# Approximate values from a learned model

At the ML-r²SCAN level, RuP3O9 (Cc, #9) (remark: without LO-TO splitting) shows a highest zone-center phonon of 1300 cm-1. At the ML-r2SCAN+rVV10 level, Sr4Zr2Ni2GeS14 (P-1) (remark: without LO-TO splitting) shows a highest zone-center phonon of 462 cm-1. At the ML-r2SCAN+rVV10 level, Sr6Ca3Y2Sb8As8 (P-1, #2) (remark: without LO-TO splitting) shows a highest zone-center phonon of 231 cm-1. According to ML-r²SCAN, Sr3Lu2F12 (P4/mbm, #127) (remark: without LO-TO splitting) has a highest zone-center phonon of 486 cm-1. At the ML-r2SCAN+rVV10 level, Ba2MgBi2 (Cmc21, #36) (remark: without LO-TO splitting) shows a highest zone-center phonon of 213 cm-1. According to ML-r²SCAN, Sr3WN4 (Pmn21, #31) (remark: without LO-TO splitting) has a highest zone-center phonon of 887 cm-1. At the ML-r²SCAN level, CaTl2GaAg3F14 (Fm-3m, #225) (remark: without LO-TO splitting) shows a highest zone-center phonon of 527 cm-1. At the ML-r2SCAN+U level, Ba2GaWO6 (I4/mmm, #139) (remark: without LO-TO splitting) shows a highest zone-center phonon of 798 cm-1. According to ML-r²SCAN, Ra6Y4MoWO18 (P-3m1, #164) (remark: without LO-TO splitting) has a highest zone-center phonon of 801 cm-1. At the ML-r2SCAN+rVV10 level, La3Bi5O12 (P-1, #2) (remark: without LO-TO splitting) shows a highest zone-center phonon of 628 cm-1. According to ML-r²SCAN, ScFeSi2 (Pnma, #62) (remark: without LO-TO splitting) has a highest zone-center phonon of 449 cm-1. At the ML-r²SCAN level, La(H2SbO2)3 (P-1, #2) (remark: without LO-TO splitting) shows a highest zone-center phonon of 3562 cm-1. According to ML-r2SCAN+rVV10, Cs4Cd4SbP3 (P21, #4) (remark: without LO-TO splitting) has a highest zone-center phonon of 281 cm-1. According to ML-r²SCAN, ZnInAsTe (R3m, #160) (remark: without LO-TO splitting) has a highest zone-center phonon of 221 cm-1. At the ML-r²SCAN level, C13H17NO2S (P-1, #2) (remark: without LO-TO splitting) shows a highest zone-center phonon of 3195 cm-1. At the ML-PBE0 level, CuCa2O3 (P-3m1) (remark: without LO-TO splitting) shows a highest zone-center phonon of 575 cm-1.